{"formula": "Ba2Se3O8", "sg": "C2/c, No. 15", "xc": "ML-r2SCAN + SOC", "r2SCAN gap with the coupling [eV]": 4.3}
{"formula": "ordered CdSb0.25P0.75", "sg": "P21, No. 4", "xc": "ML-r2SCAN + SOC", "r2SCAN gap with the coupling [eV]": 0.6}
{"formula": "Be7CrH7N9", "sg": "P31c", "xc": "ML-r2SCAN + SOC", "r2SCAN gap with the coupling [eV]": 1.7}
{"formula": "CaGeO4H2", "sg": "I-42d, No. 122", "xc": "ML-r2SCAN + SOC", "r2SCAN gap with the coupling [eV]": 4.9}
{"formula": "C16Na12BrFO2S", "sg": "P-1, No. 2", "xc": "ML-r2SCAN + SOC", "r2SCAN gap with the coupling [eV]": 2.3}
{"formula": "SrBePF", "sg": "P4/nmm, No. 129", "xc": "ML-r2SCAN + SOC", "r2SCAN gap with the coupling [eV]": 1.6}
{"formula": "C6Br10O5", "sg": "I23", "xc": "ML-r2SCAN + SOC", "r2SCAN gap with the coupling [eV]": 3.7}
{"formula": "InSbS", "sg": "Cm, No. 8", "xc": "ML-r2SCAN + SOC", "r2SCAN gap with the coupling [eV]": 0.9}
{"formula": "KV2O4(IO3)3", "sg": "P2/c, No. 13", "xc": "ML-r2SCAN + SOC", "r2SCAN gap with the coupling [eV]": 2.5}
{"formula": "Cs4GeSbH5", "sg": "P42/mnm, No. 136", "xc": "ML-r2SCAN + SOC", "r2SCAN gap with the coupling [eV]": 1.5}
{"formula": "rubidium mercury bromide (RbHg2Br5)", "sg": "C2, No. 5", "xc": "ML-r2SCAN + SOC", "r2SCAN gap with the coupling [eV]": 2.3}
{"formula": "CsZrSe2F", "sg": "P21/m, No. 11", "xc": "ML-r2SCAN + SOC", "r2SCAN gap with the coupling [eV]": 1.5}